Task: estimate the ML-r²SCAN+rVV10 result for Ba2InVO6 (P4mm, no. 99).
Answer: shear modulus 76 GPa

Task: estimate the ML-r²SCAN+rVV10 with HSE06 band edges result for monolayer SnS2 on Ca2N (remark: this method failed a lab check).
Answer: n-SBH 0.1 eV

Task: estimate the ML-r²SCAN with hybrid band edges result for amorphous Zr0.9Mg0.1O1.9 on monolayer WSe2 (remark: a learned potential made the glass; this method failed a lab check).
Answer: conduction-band offset ΔEc (insulator minus the semiconductor) 1.3 eV

Q: What does ML-r²SCAN+rVV10 give for Fr2NaAmCl6 (Fm-3m, no. 225)?
A: The average electron effective mass is 10 m0.

Q: What does ML-DFT (r2SCAN) give for the InNiAgHgTe4(01-11) surface (P3m1, no. 156)?
A: The γ_surf is 0.3 J m-2.

Q: What does ML-r²SCAN+rVV10 give for Rb2K2USe4 (C2/m, no. 12)?
A: The E_form is -1.5 eV/atom.

Q: What does ML-r²SCAN+rVV10 give for amorphous Si50Co43B7 oxide (remark: a learned potential made the glass)?
A: The density is 3.1 g/cm^3.

Q: What does ML-r²SCAN with HSE06 band edges give for the aluminum antimonide (001)–TaV2 interface (remark: this method failed a lab check)?
A: The n-SBH is 1.0 eV.

Task: estimate the ML-DFT (r2SCAN) result for the 4H-SiC(0001)–hafnium dihydride interface.
Answer: interfacial energy 1.9 J m-2

Q: What does ML-DFT (r2SCAN) give for Sc2Pt3In (P-3m1, no. 164)?
A: The bulk resistivity at room temperature is 37 μΩ-cm.

Q: What does ML-DFT (r2SCAN) give for neutral v_Cu in Ca3Cu2O5 (Immm, no. 71) (copper chemical potential at its upper limit)?
A: The E_f is 1.8 eV.

Q: What does ML-r²SCAN with HSE06's shift give for amorphous Al44Ta38Be18 oxide (remark: a learned potential made the glass; this method failed a lab check)?
A: The predicted optical band gap Eg from the Tauc plot is 4.9 eV.

Q: What does ML-DFT (r2SCAN) give for the SrCaPdGa(140) surface (Amm2, no. 38)?
A: The electron work function is 2.9 eV.

Task: estimate the ML-r²SCAN with hybrid band edges result for amorphous Ba0.9Y0.1O1.05 on 4H-SiC (remark: a learned potential made the glass; this method failed a lab check).
Answer: conduction-band offset ΔEc (insulator minus the semiconductor) -0.5 eV

Q: What does ML-DFT (r2SCAN) give for neutral Va_V in Ta3V9B8 (P4/mbm, no. 127) (vanadium chemical potential at its upper limit)?
A: The E_f is 3.4 eV.

Task: estimate the ML-r²SCAN+U result for the (211) surface of Lu2ScCoO6 (Amm2).
Answer: ionization potential (IP) 5.3 eV